We used a machine-learned model to estimate what the named method would give for every value below; these are not calculations or measurements. Some random noise has been added.

Turning to a complex of an extra B atom on the monolayer and Nb on the Mo sublattice at nearest-neighbour separation in monolayer MoS2, the ML-HSE06 neutral-pair binding energy amounts to about 1.6 eV.
In the ML-HSE06 description of P substituting for O as a nearest neighbour of Mn substituting for Zr in monoclinic ZrO2, the pair binding energy (neutral charge states, negative if unbound) is 3.50 eV.
Note that the ML-HSE06 neutral complex binding energy for the Se-on-N substitution as a nearest neighbour of a single Cl atom replacing N in AlN (P63mc) is 0.0 eV.
Turning to an interface between LaGe and Si(110) containing interstitial Pd (remark: an idealized interface), the ML-r2SCAN segregation energy (energy change on moving the dopant from inside the semiconductor to its most stable interface site) amounts to -1.74 eV.
